Estimates, from a fitted model

For each compound: ML-estimated linear thermal expansion coefficient [×10⁻⁶ K⁻¹]; ML-estimated volume per atom [Å³]; ML-estimated rigidity [GPa]
Co$_3$SrSi: 12.8, 15.73, 48
Sn$_{0.15}$In$_{0.85}$Nb$_2$N: 9.2, 15.12, 80
Tl$_3$Rb$_6$SbSe$_6$: 28.4, 36.0, 7.6
AlCsSe$_2$O$_6$: 21.2, 16.03, 24
Ti$_{0.95}$Si$_{0.05}$ZrF$_{6.5}$ (#221): 0.5, 16.74, 32
Cs$_3$F$_7$Pd: 30.0, 20.7, 10
SnFe$_4$C$_3$: 11.3, 10.53, 75
Ta0.99Nb0.01B1.92: 6.8, 8.89, 230
SnMgF$_6$: 25.6, 13.50, 31
Re$_3$Na$_2$Se$_6$: 17.3, 22.4, 19
RuIn$_2$F$_6$: 16.8, 14.31, 25
Ti$_6$Ge$_2$O: 10.6, 14.72, 75
TiLaO$_3$F: 10.3, 13.04, 56
Y$_{0.74}$Ca$_{1.26}$CoO$_4$: 10.8, 11.93, 66
NaAgB2: 17.6, 14.57, 35
Fe$_2$ZrSi: 8.4, 13.10, 120